# ML estimates for materials that may not exist (not first-principles results)

We ran ML-r2SCAN on Ca6HfO8 [Fm-3m] and found that its bulk modulus is 108 GPa.

When the (111) surface of RhGa3 [Pm-3m] is calculated with ML-RPBE, the adsorption energy of H by RPBE is 0.11 eV.

When hexagonal SnPdNd [#189] is calculated with ML-r2SCAN, the shear modulus is 44.5 GPa.

We ran ML-r²SCAN+U on rhombohedral Mn2Ca3O8 [#166] and found that its mean electron effective mass is 3.4 m_e.